Neural-network predictions for real and hypothetical materials

NaSbO3/SrHfO3 grown on SrSnO3(001)
functional: an ML model of a dielectric-dependent hybrid + SOC
remark: this method failed a lab check
Ec(SrHfO3) - Ec(NaSbO3): 3.7 eV